Properties predicted by machine learning for materials that may not exist (not first-principles results)

Crystal; Symmetry; System; Method; Remark; Result
Ca5Si3/GaN (0001) interface; -; -; ML-r2SCAN meta-GGA; -; interface energy 0.87 J/m²
orthorhombic Zn2FeO2N; Cmc2_1; N_{O} center; ML-HSE06 hybrid DFT; further charges may be stable; transition level above valence band (0/-1) 1.01 eV
orthorhombic Mg2SiO4; Imma; Li_{Mg} center; ML-DD-RSH-CAM; further charges may be stable; transition level above valence band (0/-1) 2.61 eV
orthorhombic CoSi2O5; Cmcm; Co_{i} diffusion, ion charge: 2, path: the easiest; ML-HSE06 on a learned potential's paths; -; migration barrier 1.23 eV
orthorhombic Gd6GaS4; Cmcm; -; ML-r2SCAN+rVV10; -; shear modulus 41.8 GPa
triclinic Be2Nb2O7; P-1; -; ML-r2SCAN meta-GGA; -; electronic permittivity by r2SCAN 4.61
cubic Pb4GeCu5; P23; -; ML-optB86b-vdW; -; estimated band gap 0.00 eV
monoclinic BaNiCoF6; C2/c; -; ML-r2SCAN+U; -; bulk modulus 65 GPa
cubic Cu2MnF6; F-43m; -; ML-HSE06 hybrid DFT; -; estimated band gap 2.90 eV
orthorhombic Zn3AlAs3; C222_1; -; ML-r2SCAN and r2SCAN+rVV10; -; static dielectric constant 20.5
Ti5Ag7Sb7Te8; P4/m; -; ML-r2SCAN meta-GGA; -; formation energy -0.34 eV/atom
Td-MoTe2–1L SnSe2 interface; -; -; ML-r2SCAN+rVV10 with HSE06 band edges; this method failed a lab check; electron barrier 0.21 eV
cubic antiperovskite K3AuO (110)/cubic Mg2Ge (110); -; -; ML-r2SCAN+rVV10; this method failed a lab check; work of separation 0.69 J/m²
TlBrO3; Pba2; -; ML-HSE06 hybrid DFT; -; electronic permittivity 3.59
ZnInAsS; R3m; -; ML-GGA-PBEsol; -; formation energy -0.43 eV/atom
In0.625Ga0.375As0.75Sb0.25/In0.0625Al0.625Ga0.3125Sb on In0.555Ga0.445As(110); -; -; ML-HSE06+SOC; this method failed a lab check; hole barrier from the first layer into the second -0.28 eV
Nb0.89B0.11 metallic glass; -; -; ML-r2SCAN meta-GGA; a learned potential made the glass; density 8.02 g/cm³
monoclinic IrZnBr5; P2_1; (21-1) facet; ML-r2SCAN meta-GGA; -; surface energy 0.20 J/m2
Sr2SiO4; P21/c; Fe on Sr's site; ML-HSE06 hybrid DFT; further charges may be stable; transition level above valence band (0/-1) 4.31 eV
tetragonal Al2GeS; I-42d; T = 300 K; ML-r2SCAN meta-GGA; -; isotopically pure lattice thermal conductivity 19.0 W/(m K)
a-Si0.39Ta0.3Al0.24Sr0.07O1.96; -; -; ML-r2SCAN meta-GGA; a learned potential made the glass; estimated gap with tail states 3.89 eV
hexagonal NdAuBi; P6_3mc; (10-10) facet; ML-r2SCAN meta-GGA; -; surface energy 0.81 J/m2
Ti10Al2Zn28Ni35Ir3; P4mm; -; ML-r2SCAN meta-GGA; -; shear modulus 69 GPa
VS2–1L ZrSe3 interface; -; -; ML-r2SCAN+rVV10 with HSE06 band edges; this method failed a lab check; electron barrier 0.90 eV
tetragonal ZnNi2Pt; P4/mmm; (111) facet; ML-r2SCAN meta-GGA; -; work function 4.88 eV
Ca2K2Ag; Pm; -; ML-r2SCAN meta-GGA; -; resistivity at 300 K 18.4 μΩ cm
tetragonal LiMgCdAlTe4; I-4; (100) facet; ML-r2SCAN+rVV10; -; surface energy 0.57 J/m2
amorphous hafnium aluminum oxynitride (Al/(Hf+Al) = 0.11, N/(N+O) = 0.17); -; -; ML-r2SCAN meta-GGA; a learned potential made the glass; static dielectric constant 20.2
monoclinic MgP4; P2_1/c; -; ML-r2SCAN meta-GGA; -; static dielectric constant 11.5
orthorhombic HfZrSnO6; Pna2_1; Sn and Hf on each other's sites, charge: 0; ML-r2SCAN meta-GGA; -; energy to exchange two nearby atoms 0.12 eV
a-B0.56P0.25Al0.19O1.75; -; -; ML-r2SCAN+rVV10; a learned potential made the glass; Young's modulus 44.3 GPa
tetragonal Sc5Ta12C14; P4mm; -; ML-r2SCAN meta-GGA; -; bulk modulus 243 GPa